Neural-network predictions for possibly hypothetical materials (not simulated directly):

1. Sr3MgCo2Si11 [R32]: ML-r2SCAN ωp 2.0 eV
2. La13Al3Cu3Ru6 [P2/m]: ML-r2SCAN ωp 2.0 eV
3. SnPdBa₂ [P2₁/m, #11]: ML-r2SCAN ωp 1.1 eV
4. BiInC₄ [Aem2, #39]: ML-r2SCAN ωp 4.0 eV